According to ML-r²SCAN, orthorhombic TiMoN2 (Pnma) has an average linear thermal expansion coefficient at 300 K of 6 10⁻⁶/K.
According to ML-r²SCAN, PbZr3O7 (P21/m) has an average linear thermal expansion coefficient at 300 K of 6 10⁻⁶/K.
At the ML-r²SCAN level, cubic Be2Rh (I-43m) shows an average linear thermal expansion coefficient at 300 K of 9 10⁻⁶/K.
At the ML-r²SCAN level, cubic Li3OC4 (Pm-3m) shows an average linear thermal expansion coefficient at 300 K of 23 10⁻⁶/K.
At the ML-r²SCAN level, Ni2TiCa (Fm-3m) shows an average linear thermal expansion coefficient at 300 K of 14 10⁻⁶/K.
At the ML-r2SCAN, quasi-harmonic to first order level, orthorhombic Al21HgPd11 (C222) shows a mean linear thermal expansion coefficient at 300 K from r2SCAN of 11 10⁻⁶/K.
According to ML-r2SCAN, quasi-harmonic to first order, orthorhombic YTi4N6 (Cmcm) has a mean linear thermal expansion coefficient at 300 K from r2SCAN of 8 10⁻⁶/K.
According to ML-r2SCAN, quasi-harmonic to first order, rhombohedral Ca4Y2Se4S5I2 (R-3m) has a mean linear thermal expansion coefficient at 300 K from r2SCAN of 15 10⁻⁶/K.
According to ML-r2SCAN, quasi-harmonic to first order, La6Zr3Mn2O19 (P31m) has a mean linear thermal expansion coefficient at 300 K from r2SCAN of 9 10⁻⁶/K.
According to ML-r2SCAN, quasi-harmonic to first order, hexagonal ordered ScAl1.5Ga1.5W6C4 (P-6m2) has a mean linear thermal expansion coefficient at 300 K from r2SCAN of 6 10⁻⁶/K.
At the ML-r²SCAN level, monoclinic Gd2InO6 (P2) shows an average linear thermal expansion coefficient at 300 K of 7 10⁻⁶/K.
At the ML-r2SCAN, quasi-harmonic to first order level, NiAsO3 (P-1) shows a mean linear thermal expansion coefficient at 300 K from r2SCAN of 9 10⁻⁶/K.
At the ML-r2SCAN, quasi-harmonic to first order level, cubic Er3MnC4N (Fm-3m) shows a mean linear thermal expansion coefficient at 300 K from r2SCAN of 7 10⁻⁶/K.
At the ML-r2SCAN, quasi-harmonic to first order level, tetragonal Ba3Bi4O12 (P4/mmm) shows a mean linear thermal expansion coefficient at 300 K from r2SCAN of 12 10⁻⁶/K.
According to ML-r2SCAN+rVV10, quasi-harmonic to first order, triclinic Li2ZnSnSe4 (P-1) has a mean linear thermal expansion coefficient at 300 K from r2SCAN of 12 10⁻⁶/K.
According to ML-r2SCAN, quasi-harmonic to first order, orthorhombic NbNiIr (Pnma) has a mean linear thermal expansion coefficient at 300 K from r2SCAN of 8 10⁻⁶/K.